Estimated by a model fitted to DFT

Calculations on one Cu atom in place of a host Zn atom and one Ca atom in place of a host Zn atom side by side in wurtzite ZnO [P63mc] with ML-predicted HSE06 yield a binding energy (positive if they attract) (between neutral defects) of 0.08 eV.

With estimated r2SCAN, we obtain for He on interstitial sites with charge 0 in ZrO2 (tetragonal) a hopping barrier for long-range diffusion of 1.26 eV.

Calculations on a complex of the Be_Al substitutional defect and C on the O sublattice at nearest-neighbour separation in alpha-Al2O3 [R-3c] with ML-estimated HSE06 (remark: shallow levels aren't counted) yield a CBM-referenced depth of ε(-1/-2) of 3.42 eV.

With estimated HSE06, we obtain for a nearest-neighbor pair of an extra, interstitial nitrogen atom and substitutional fluorine on the oxygen sublattice in bixbyite In2O3 a binding energy (positive if they attract) (F_O(+1) + N_i(-1) → F_O–N_i(0)) of 0.95 eV.

With ML-predicted HSE06, we obtain for the B_Si-Be_C pair in 4H-SiC (remark: shallow levels aren't counted) a ε(+1/0) referenced to the valence band edge of 0.58 eV.

Calculations on the P_Si substitutional defect and substitutional Re on the Si site on neighbouring sites in α-quartz SiO2 with ML-estimated HSE06 yield a binding energy (positive if they attract) (P_Si(+1) + Re_Si(+2) → P_Si–Re_Si(+3)) of -1.63 eV.

Calculations on Sn on Ga's site next to interstitial Li in zinc-blende GaAs with ML-predicted HSE06 (remark: shallow levels aren't counted) yield a thermodynamic charge transition level (+2/0) from the valence band of 1.21 eV.

With ML-r2SCAN, we obtain for the interstitial Cr atom [+2] in AlN [P63mc] (wurtzite) a migration barrier of 2.23 eV.

With estimated HSE06, we obtain for a complex of a Ge_Ga substitution and interstitial Ni in zinc-blende GaP (remark: shallow levels aren't counted) a thermodynamic +2/+1 level above the valence band of 0.06 eV.

With ML-HSE06, we obtain for a complex of Sb on the Ge site and interstitial Cl in diamond-cubic Ge [Fd-3m] a fixed-charge binding energy for Sb_Ge(+1) + Cl_i(+1) → Sb_Ge–Cl_i(+2) of -0.3 eV.

Calculations on Cl on Te's site next to F on Te's site in ZnTe [F-43m] with ML-HSE06 yield a neutral-state association energy of 1.68 eV.

Calculations on C on P's site next to Ga on P's site in ZB InP with surrogate HSE06 yield a binding energy for C_P(-1) + Ga_P(0) → C_P–Ga_P(-1) of 0.36 eV.

With ML-estimated HSE06, we obtain for substitutional Hf on the Si sublattice paired with Sc substituting for Si in Si2N2O [Cmc21] a charge-conserving binding energy for Hf_Si(0) + Sc_Si(-1) → Hf_Si–Sc_Si(-1) of 0.09 eV.

Calculations on the nearest-neighbour pair of Zr at a site normally held by La and Ge occupying one Al site in rhombohedral LaAlO3 with ML-estimated HSE06 yield a fixed-charge binding energy for Ge_Al(+1) + Zr_La(+1) → Ge_Al–Zr_La(+2) of -0.02 eV.

Calculations on Ga replacing a N atom paired with In in place of one B atom in cubic BN with ML-predicted HSE06 yield a binding energy (positive if they attract) (Ga_N(+2) + In_B(+1) → Ga_N–In_B(+3)) of 1.69 eV.

With ML-predicted HSE06, we obtain for Ta on the Ga sublattice immediately neighbouring one N atom in an interstitial position in beta-Ga2O3 [C2/m] an energy gain upon Ta_Ga(0) + N_i(-1) → Ta_Ga–N_i(-1) of 0.84 eV.

With ML-predicted r2SCAN, we obtain for interstitial As diffusion in GeO2 [P42/mnm] (rutile, charge +5) a long-range migration barrier of 1.18 eV.

Calculations on vacancy-assisted Na on Mo sites (with V_Mo) in bcc Mo with ML-estimated r2SCAN yield an energy barrier for diffusion (excluding formation) of 1.58 eV.

With ML-estimated HSE06, we obtain for the Fe_Sr-Cr_i pair in tetragonal SrTiO3 [I4/mcm] a reaction energy gain for Fe_Sr(-1) + Cr_i(+1) → Fe_Sr–Cr_i(0) of 0.84 eV.

With ML-HSE06, we obtain for a complex of a P_O substitution and a H_i interstitial in monoclinic HfO2 a binding energy (positive if they attract) (P_O(+7) + H_i(+1) → P_O–H_i(+8)) of -1.3 eV.

Calculations on the nearest-neighbour pair of a single W atom replacing Ga and the F-on-O substitution in InGaZnO4 [P2/m] (an ordered alloy) with ML-predicted HSE06 yield a binding energy (positive if they attract) (F_O(+1) + W_Ga(+1) → F_O–W_Ga(+2)) of -0.38 eV.

Calculations on an extra Ga atom between lattice sites adjacent to one As atom in place of a host Ga atom in wurtzite GaN with ML-predicted HSE06 (remark: shallow levels aren't counted) yield a transition level above valence band (+1/0) of 2.98 eV.

Calculations on Sr at a Zn site paired with a H interstitial in zinc-blende ZnSe [F-43m] with ML-HSE06 yield an energy lowering upon pairing, Sr_Zn(0) + H_i(+1) → Sr_Zn–H_i(+1) of 0.31 eV.

Calculations on the Sn_Cd-V_Cd pair in the -2 charge state in zinc-blende CdTe with estimated r2SCAN yield a migration enthalpy of 1.34 eV.

Calculations on one Co atom in an interstitial position and the Zr-on-Sn substitution side by side in rutile SnO2 [P42/mnm] with surrogate HSE06 yield a binding energy with the Fermi level at mid-gap of 0.22 eV.

Calculations on the nearest-neighbour configuration of Nb on the La sublattice and interstitial H in hexagonal La2O3 with ML-estimated HSE06 yield a binding energy of the +1 complex of 0.98 eV.

With estimated HSE06, we obtain for a complex of a C interstitial and a Na_i interstitial in bixbyite Y2O3 a neutral-state association energy of 2.36 eV.

Calculations on the nearest-neighbour configuration of N at a site normally held by O and Ge occupying one Hf site in HfZrO4 [Pc] (an ordered alloy) with ML-predicted HSE06 yield a charge-conserving binding energy for Ge_Hf(0) + N_O(+3) → Ge_Hf–N_O(+3) of 1.7 eV.

Calculations on the nearest-neighbour configuration of substitutional C on the S site and the Ni interstitial in bulk 2H-MoS2 with estimated HSE06 (remark: shallow levels aren't counted) yield a position of the +1/0 level above the VBM of 0.04 eV.

With ML-predicted HSE06, we obtain for F at a C site beside B at a C site in diamond (C) (remark: shallow levels aren't counted) a location of ε(0/-1) above the valence band edge of 3.7 eV.

Calculations on Re_Si + V_Si complex in TiSi2 (C54) with estimated r2SCAN yield a long-range migration barrier of 1.67 eV.

With ML-estimated r2SCAN, we obtain for Ta atom at an interstitial site carrying total charge +2 in WSe2 (bulk 2H) a rate-limiting migration barrier of 1.78 eV.